Predictions of a model fitted to DFT for possibly hypothetical materials (not simulated directly)

With ML-DFT-r2SCAN, we obtain for orthorhombic K3Gd(BO3)2 (Pnnm) a formation energy from the elements of -2.67 eV/atom.
Calculations on the InAs/Al0.3125In0.6875As heterojunction, (001) orientation, at the in-plane lattice constant of ZnTe with ML-HSE06 + SOC (remark: this method failed a lab check) yield a hole barrier from InAs into In0.6875Al0.3125As of 0.11 eV.
With ML-r2SCAN+U, we obtain for βII-Li2MnSiO4(110) (from the bulk band edges) an ionization potential of 4.77 eV.
Calculations on a substitutional hydrogen impurity at the sulfur site in tetragonal BaPt2S3 (P4_12_12) with ML-DFT-HSE06 (remark: further charges may be stable) yield an acceptor ionization energy (-/0) of 1.31 eV.
Calculations on monoclinic Li7GaCr8Hf8S32 (P2/m) with ML-DFT-r2SCAN yield an estimated band gap of 0.00 eV.
Calculations on the Ca2Ta2O7(110)/Ta2O5(100) interface with ML-r2SCAN+rVV10 with HSE06 band edges yield a hole barrier from Ca2Ta2O7 into Ta2O5 of 1.70 eV.
Calculations on the (11-20) surface of CdIn4P4S (R3m) with ML-r2SCAN+rVV10 yield an ionization potential of 5.52 eV.
With ML-r2SCAN+rVV10, we obtain for orthorhombic K2SnP2 (Ibam) an effective mass (holes) of 1.46 m_0.